Surrogate-model predictions

{"compound": "diamond (C)", "system": "K_i-Au_C", "method": "ML-DFT-HSE06", "Eb (isolated defects minus complex) for neutral defects [eV]": 5.97}
{"compound": "zinc-blende InP", "space_group": "F-43m", "system": "N_i-Ga_P", "method": "surrogate DFT-HSE06", "Eb (isolated defects minus complex) for EF = Ev + Eg/2 [eV]": 1.02}
{"compound": "α-quartz SiO2", "space_group": "P3_221", "system": "Cu_i-Vac_Si", "method": "ML-estimated DFT-HSE06", "Eb (isolated defects minus complex) for Vac_Si[0] + Cu_i[1+] → (Vac_Si-Cu_i)[1+] [eV]": 2.71}
{"compound": "wurtzite AlN", "space_group": "P63mc", "system": "Si on Al's site next to interstitial Li", "method": "estimated DFT-HSE06", "Eb (isolated defects minus complex) for EF = Ev + Eg/2 [eV]": -0.57}
{"compound": "diamond cubic Si", "space_group": "Fd-3m", "system": "Te on Si's site next to interstitial Cu", "method": "surrogate DFT-HSE06", "Eb (isolated defects minus complex) for neutral defects [eV]": 0.61}
{"compound": "orthorhombic HfO2", "space_group": "Pca2_1", "system": "W_Hf-W_Hf", "method": "ML-estimated DFT-HSE06", "Eb (isolated defects minus complex) for neutral defects [eV]": 0.23}
{"compound": "2H-WSe2", "system": "N_Se-Ba_W", "method": "ML-estimated DFT-HSE06", "Eb (isolated defects minus complex) for Ba_W[0] + N_Se[0] → (Ba_W-N_Se)[0] [eV]": 1.05}
{"compound": "h-BN", "space_group": "P6_3/mmc", "system": "Sr_B-O_N", "method": "ML-predicted DFT-HSE06", "Eb (isolated defects minus complex) for EF = Ev + Eg/2 [eV]": 3.75}
{"compound": "HfSiO4", "space_group": "I41/amd", "system": "Lu on Si's site next to a vacancy of O", "method": "ML-predicted DFT-HSE06", "Eb (isolated defects minus complex) for Lu_Si[1-] + Vac_O[2-] → (Lu_Si-Vac_O)[3-] [eV]": 0.2}
{"compound": "InGaZnO4", "space_group": "P2/m", "system": "Ge on In's site next to Mg on Zn's site, an ordered alloy", "method": "ML-predicted DFT-HSE06", "Eb (isolated defects minus complex) for p-type limit, EF = Ev [eV]": 0.01}
{"compound": "rock-salt MgO", "system": "F_i-B_Mg", "method": "ML-estimated DFT-HSE06", "Eb (isolated defects minus complex) for B_Mg[1+] + F_i[1-] → (B_Mg-F_i)[0] [eV]": 1.69}
{"compound": "wurtzite ZnO", "space_group": "P6_3mc", "system": "Na_Zn-C_Zn", "method": "ML-predicted DFT-HSE06", "Eb (isolated defects minus complex) for EF = Ev + Eg/2 [eV]": 1.41}
{"compound": "rutile SnO2", "space_group": "P42/mnm", "system": "Hf on Sn's site next to P on Sn's site", "method": "ML-estimated DFT-HSE06", "Eb (isolated defects minus complex) for Hf_Sn[0] + P_Sn[1+] → (Hf_Sn-P_Sn)[1+] [eV]": 0.24}
{"compound": "wurtzite GaN", "system": "complex of vanadium in an interstitial position and a vacant gallium site", "method": "surrogate DFT-HSE06", "Eb (isolated defects minus complex) for Vac_Ga[0] + vanadium_i[2+] → (Vac_Ga-vanadium_i)[2+] [eV]": 4.41}
{"compound": "cubic ZnTe", "system": "Si_Zn-Ge_Zn", "method": "ML-estimated DFT-HSE06", "Eb (isolated defects minus complex) for Ge_Zn[0] + Si_Zn[2+] → (Ge_Zn-Si_Zn)[2+] [eV]": 0.28}
{"compound": "romarchite (SnO)", "system": "Fe_i-Zn_Sn", "method": "estimated DFT-HSE06", "Eb (isolated defects minus complex) for Zn_Sn[1-] + Fe_i[1+] → (Zn_Sn-Fe_i)[0] [eV]": 1.59}